Machine-learning estimates, not calculations

compound & theory & remark & work of separation [J/m²] \\
\hline
P4/mmm TaRu(101) on top of Im-3m Mo(110) & surrogate r2SCAN+rVV10 & - & 5.86 \\
I4/mmm In(101) on top of Pm-3m ScRh3(100) & surrogate r2SCAN+rVV10 & - & 3.55 \\
Pm-3m TaIr3(100) on top of R-3m SmSI(0001) & surrogate r2SCAN+rVV10 & this method failed a lab check: work of separation & 0.87 \\
R-3m CdCl2(0001) on top of P3121 AlAsO4(0001) & surrogate r2SCAN+rVV10 & - & 0.28 \\